ML estimates for real and hypothetical materials (not calculations).

We ran ML-r²SCAN on tetragonal BaPtF₄ (space group I4/mcm) and found that its formation enthalpy is -2.75 eV atom⁻¹.

We ran ML-r2SCAN+rVV10 on rhombohedral LiCaMg₃N₃ (space group R3m) and found that its formation enthalpy is -0.91 eV atom⁻¹.

When Pb2Sb2Si2O9 (space group P21/c) is calculated with ML-r²SCAN, the formation enthalpy is -2.04 eV atom⁻¹.

When CaTi2N14S4 (space group P-1) is calculated with ML-r²SCAN, the formation enthalpy is -0.33 eV atom⁻¹.

When orthorhombic SrLa₂Cr₂TiO₉ (space group Cmmm) is calculated with ML-r2SCAN+U, the formation enthalpy is -3.28 eV atom⁻¹.

We ran ML-r2SCAN+rVV10 on rhombohedral Sr₄MgTe₅ (space group R3̄m) and found that its formation enthalpy is -1.81 eV atom⁻¹.

When Bi6Pb2Se3S8 (space group P-3m1) is calculated with ML-rev-vdW-DF2, the formation enthalpy is -0.45 eV atom⁻¹.

When ThPt2Zn4 (space group P42/mnm) is calculated with ML-r²SCAN, the formation enthalpy is -0.71 eV atom⁻¹.